Neural-network predictions for materials that may not exist (not simulated directly).

ML-r2SCAN with hybrid band edges run on GaN/amorphous SiₓSn₁₋ₓO₂ (x = 0.9) interface (remark: a learned potential made the glass; this method failed a lab check) finished: electron barrier = 2.37 eV
ML-r2SCAN with hybrid band edges run on GaN/amorphous Sc₀.₇Al₀.₃O₁.₅ interface (remark: a learned potential made the glass; this method failed a lab check) finished: electron barrier = 2.00 eV
ML-r2SCAN with hybrid band edges run on 3C-SiC/amorphous HfO₂ interface (remark: a learned potential made the glass; this method failed a lab check) finished: electron barrier = 2.42 eV
ML-r2SCAN with hybrid band edges run on 1L WSe₂/amorphous Be₀.₅Hf₀.₅O₀.₉₁N₀.₃₉ interface (remark: a learned potential made the glass; this method failed a lab check) finished: electron barrier = 1.72 eV
ML-r2SCAN with hybrid band edges run on 1L MoS₂/amorphous Al₀.₉Si₀.₁N₁.₀₃ interface (remark: a learned potential made the glass; this method failed a lab check) finished: electron barrier = 1.41 eV
ML-r2SCAN with hybrid band edges run on amorphous Nb0.8Ta0.2O2.5 on GaN (remark: a learned potential made the glass; this method failed a lab check) finished: electron barrier = 0.80 eV
ML-r2SCAN with hybrid band edges run on Si/amorphous La₀.₉Zn₀.₁O₁.₄₅ interface (remark: a learned potential made the glass; this method failed a lab check) finished: electron barrier = 1.72 eV
ML-r2SCAN with hybrid band edges run on GaN/amorphous Ge₀.₉Al₀.₁O₁.₉₅ interface (remark: a learned potential made the glass; this method failed a lab check) finished: electron barrier = 1.10 eV
ML-r2SCAN with hybrid band edges run on 4H-SiC/amorphous Pr₂O₃ interface (remark: a learned potential made the glass; this method failed a lab check; 4f levels left out) finished: electron barrier = -0.29 eV
ML-r2SCAN with hybrid band edges run on GaAs/amorphous Si₀.₉Ca₀.₁O₁.₉ interface (remark: a learned potential made the glass; this method failed a lab check) finished: electron barrier = 3.53 eV
ML-r2SCAN with hybrid band edges run on Ge/amorphous B₀.₈In₀.₂O₁.₅ interface (remark: a learned potential made the glass; this method failed a lab check) finished: electron barrier = 2.46 eV
ML-r2SCAN with hybrid band edges run on AlGaAs₂/amorphous Ga₀.₉Tm₀.₁O₁.₅ interface (remark: a learned potential made the glass; this method failed a lab check; 4f levels left out) finished: electron barrier = -0.59 eV
ML-r2SCAN with hybrid band edges run on amorphous Dy0.8Al0.2O1.5 on SiGe (remark: a learned potential made the glass; this method failed a lab check; 4f levels left out) finished: electron barrier = 2.12 eV
ML-r2SCAN with hybrid band edges run on Si₃Ge/amorphous Cd₀.₇Hf₀.₃O₁.₃ interface (remark: a learned potential made the glass; this method failed a lab check) finished: electron barrier = -0.53 eV
ML-r2SCAN with hybrid band edges run on GaN/amorphous Sc₀.₆B₀.₄O₁.₅ interface (remark: a learned potential made the glass; this method failed a lab check) finished: electron barrier = 2.66 eV
ML-r2SCAN with hybrid band edges run on 4H-SiC/amorphous Sm₀.₈Sc₀.₂O₁.₅ interface (remark: a learned potential made the glass; this method failed a lab check; 4f levels left out) finished: electron barrier = -0.15 eV
ML-r2SCAN with hybrid band edges run on InAlAs₂/amorphous MgSiO₃ interface (remark: a learned potential made the glass; this method failed a lab check) finished: electron barrier = 2.44 eV
ML-r2SCAN with hybrid band edges run on GaN/amorphous TiMgO₃ interface (remark: a learned potential made the glass; this method failed a lab check) finished: electron barrier = 1.02 eV
ML-r2SCAN with hybrid band edges run on GaAs/amorphous ZrO₁.₄₅N₀.₃₆ interface (remark: a learned potential made the glass; this method failed a lab check) finished: electron barrier = 1.06 eV
ML-r2SCAN with hybrid band edges run on amorphous NbO2 on Si (remark: a learned potential made the glass; this method failed a lab check) finished: electron barrier = 0.14 eV
ML-r2SCAN with hybrid band edges run on 4H-SiC/amorphous BaSiO₃ interface (remark: a learned potential made the glass; this method failed a lab check) finished: electron barrier = 1.41 eV
ML-r2SCAN with hybrid band edges run on GaN/amorphous Y₀.₆Ti₀.₄O₁.₇ interface (remark: a learned potential made the glass; this method failed a lab check) finished: electron barrier = 1.19 eV
ML-r2SCAN with hybrid band edges run on 4H-SiC/amorphous Dy₀.₈Al₀.₂O₁.₅ interface (remark: a learned potential made the glass; this method failed a lab check; 4f levels left out) finished: electron barrier = 0.20 eV
ML-r2SCAN with hybrid band edges run on amorphous Sm0.6Lu0.4O1.5 on 4H-SiC (remark: a learned potential made the glass; this method failed a lab check; 4f levels left out) finished: electron barrier = -0.21 eV